a film of AuZn(110) (Pm$\bar{3}$m) on KTbS$_{2}$(10$\bar{1}$4) (R$\bar{3}$m) was studied in ML-r2SCAN+rVV10 with HSE06 band edges (remark: this method failed a lab check; 4f levels left out), where its electron barrier equals 1.04 eV.

monolayer WSe2 on Mo(111) was studied in ML-r2SCAN+rVV10 with HSE06 band edges (remark: this method failed a lab check), where its electron barrier equals 0.68 eV.

Within an ML model of an optimally tuned hybrid with spin-orbit coupling, K$_{2}$GdScS$_{4}$ (P2/m, No. 10) is found to have a predicted band gap of 3.56 eV.

Within ML-DFT-HSE06, BaCrF5 (C2/c) is found to have a predicted band gap of 5.07 eV.

Cr on In's site in Cu2ZnIn2S5 (Cm) was studied in an ML model of the study of a defect (r2SCAN, against HSE06's band edges) (remark: further charges may be stable), where its defect's formation energy in mid-gap, under the growth that favours it equals 0.98 eV.

Fd-3m La2Hf2O7(110) on Pm-3m BaZrO3(110) was studied in ML-r2SCAN+rVV10 with HSE06 band edges, where its valence offset (film less substrate) equals 0.06 eV.

Rb$_{2}$TiSi$_{3}$O$_{9}$ (P2$_{1}$, No. 4) (at 300 K) was studied in ML-DFT-r2SCAN, where its isotopically pure lattice thermal conductivity equals 1.49 W/(m K).

Within ML-r2SCAN+rVV10, Mg$_{3}$ZrIn$_{9}$SnAs$_{3}$S$_{16}$ (P1, No. 1) is found to have a mean lattice thermal conductivity with one isotope of each element at 300 K by the Boltzmann equation in r2SCAN of 3.5 W/(m K).